ML estimates for known or invented materials (not calculations)

InₓGa₁₋ₓAs (x = 0.9375)/Si₁₋ₓGeₓ (x = 0.75) heterostructure, coherently strained to (110)-oriented Ge by ML-HSE06+SOC (remark: this method failed a lab check) => CBO (Si₀.₂₅Ge₀.₇₅ relative to In₀.₉₃₇₅Ga₀.₀₆₂₅As) 0.49 eV
ZrB₂/AlN(0001) by ML-r²SCAN with HSE06 band edges (remark: this method failed a lab check) => n-type Schottky barrier 3.47 eV
Cu9In4 (P-43m), neutral Cu vacancy, Cu-rich by ML-r2SCAN => formation energy E_f 0.29 eV
CsInP₂Sb₂ (Pnma) by ML-r2SCAN => estimated energy band gap 0.93 eV
SrGaO(PO4) (P21/c), at 300 K by ML-r2SCAN => phonon thermal conductivity of the isotopically pure crystal 2.61 W/m·K
amorphous Si57La31B12 oxide by ML-r2SCAN (remark: a learned potential made the glass) => static dielectric constant ε0 9.6
Y₂N₃CuSn₄ (P-4m2) by ML-r2SCAN => formation energy per atom -0.53 eV/atom
Zn₂Ge₂SbAs₃ (C2), germanium-site aluminum by ML-r²SCAN with HSE06 band edges (remark: further charges may be stable) => transition level ε(0/-) measured from the VBM 0.02 eV